Machine-learning estimates, not calculations

Compound; Method; Remark; Ideal work of separation (W_sep) [J m⁻²]
film of Sn (101) [I4₁/amd] on YOF (0001) [R3̄m]; ML-estimated r²SCAN+rVV10; this method failed a lab check: work of separation; 0.29
film of PdCoO₂ (0001) [R3̄m] on SiO₂ (100) [P4₁2₁2]; ML-estimated r²SCAN+rVV10; this method failed a lab check: work of separation; 2.84